Source of all values: a machine-learned model estimating the named method's output, not calculations or measurements. Some random noise has been added.

The estimated r2SCAN prediction for the relaxed separation energy per unit area of rock salt-type VN(001) coated with Sn(100), with F at a dose of 4.0e14 cm^-2 at the boundary (remark: not checked against measurements) is 0.6 J/m².
The relaxed film-substrate work of separation for the CoAl(110)/MoB2(01-12) (rhombohedral MoB2 structure) boundary decorated with 6.2 Cr atoms per square nanometre (remark: this method has passed no lab check, and failed one on pairs that react), according to estimated r2SCAN+rVV10, is 4.4 J/m2.
Q: What is the estimated r2SCAN bulk-to-interface transfer energy (dopant energy at the best interface site minus that in the semiconductor) for an extra Nb atom between lattice sites at the Si(001) face beneath a layer of ZrMo2 (relaxed from COD 1522745) (remark: an idealized interface)? A: -2.77 eV.
At the estimated HSE06 level, the neutral binding energy (referenced to the two isolated neutral defects, positive if pairing is favoured) for a single C atom replacing O and the Br-on-O substitution in adjacent positions in the cuprite Cu2O lattice is about 2.07 eV.
Using estimated HSE06, we find that the binding energy (drop in energy from two distant neutral defects to one neutral pair) for the nearest-neighbour pair of the Mo-on-Y substitution and H occupying one O site in Y2O3 is -0.22 eV.
We consider Ag on the Ga sublattice directly beside the Li-on-Ga substitution in β-Ga2O3, for which the estimated HSE06 neutral-pair binding energy is 1.01 eV.
Checked the estimated HSE06 neutral-state binding energy for the 1NN complex of Pt occupying one Ge site with Co on the Ge sublattice in SiGe, ordered as zinc blende (the real alloy is random) and got 0.38 eV.
The estimated HSE06 value of the defect-pair binding energy for substitutional Re on the Zn site and Si on the O sublattice in adjacent positions in the crystalline InGaZnO4, with Ga and Zn ordered in rows lattice (remark: all defects neutral) is about 2.17 eV.
With the estimated r2SCAN functional, the work of separation (relaxed separated slabs minus the joined interface, per unit area, with the impurity on its preferred side) for Pb(111)/Hf-ended aluminium diboride-type HfB2(0001) with N impurities at 1.0e15 cm⁻² between film and substrate (remark: not checked against measurements) works out to 0.98 J/m2.
If estimated HSE06 is used for the Ga-on-Si substitution and F at a site normally held by Si side by side in SiGe (F-43m), the resulting binding energy (drop in energy from two distant neutral defects to one neutral pair) is 1.1 eV.
When an overlayer of Au(001) on Sc2O3(110) (bixbyite structure) with Cl at an areal density of 6.6 nm^-2 at the buried interface (remark: this method failed a lab check: a work of adhesion's change between two substrates) is treated with estimated r2SCAN+rVV10, the relaxed work of separation is 0.81 J/m².
The estimated HSE06 result for the pair binding energy of the nearest-neighbour configuration of Se at a site normally held by C and interstitial Cu in SiC (P63mc) (remark: all defects neutral) is -0.1 eV.
Using estimated HSE06, we find that the defect-pair binding energy for Li substituting for Si and a single Pd atom replacing Si on neighbouring sites in Si2N2O (remark: all defects neutral) is 1.6 eV.
Based on estimated HSE06, the pair binding energy (neutral charge states, negative if unbound) for silicon with B substituting for Si sitting right next to the Pt interstitial is estimated at 0.98 eV.
